Task: estimate the ML-HSE result for KSm(NH2)4 in Cc (remark: 4f levels left out).
Answer: estimated band gap 4.15 eV

Q: What does an ML model of an optimally tuned hybrid with spin-orbit coupling give for Na3NpSe4 in Pcca?
A: The estimated band gap is 1.46 eV.

Q: What does ML-HSE give for Cs3NaLi2H6 in P-3m1?
A: The estimated band gap is 3.56 eV.

Q: What does ML-HSE give for Rb2TlInSi6O15 in P-4?
A: The estimated band gap is 5.17 eV.

Q: What does ML-HSE give for Ra2GdNbO6 in Fm-3m?
A: The estimated band gap is 4.43 eV.

Task: estimate the ML-HSE result for InTeW4Br6O8 in P-1.
Answer: estimated band gap 0.64 eV

Q: What does ML-HSE give for Ca2SrIr3O12 in Cm?
A: The estimated band gap is 0.52 eV.

Task: estimate the ML-HSE result for Mn3ZrO8 in P63cm.
Answer: estimated band gap 3.37 eV

Task: estimate the ML-HSE result for K2SnH6 in Fm-3m.
Answer: estimated band gap 2.34 eV

Q: What does ML-HSE give for LiMgCrF6 in P-31c?
A: The estimated band gap is 5.96 eV.

Task: estimate the ML-HSE result for CdBr2 (cadmium bromide) in R-3m.
Answer: estimated band gap 4.00 eV

Task: estimate the ML-HSE result for K2LiSb3O9 in C2/c.
Answer: estimated band gap 3.93 eV

Task: estimate the ML-HSEsol result for Mg8Sn7BSb16 in I-4.
Answer: estimated band gap 0.00 eV

Task: estimate the ML-DD-r²SCANH with spin-orbit coupling result for Na5YO4 in C2/m.
Answer: estimated band gap 5.68 eV

Task: estimate the ML-HSE result for Ni(IF6)F in P-1.
Answer: estimated band gap 4.94 eV

Task: estimate the ML-HSE result for CsEuF4 in Pnma.
Answer: estimated band gap 5.07 eV